Neural-network predictions for possibly hypothetical materials (not first-principles results)

ML-r²SCAN+rVV10 predicts that the LiCl (110) (rock salt type)/CuAu (101) interface (remark: this method failed a lab check) has a work of separation W_sep of 0.5 J/m².

ML-r²SCAN+rVV10 gives the Nb2O5 (110) (B-type pentoxide type)/RuAl (110) interface (remark: this method failed a lab check) a work of separation W_sep of 1.3 J/m².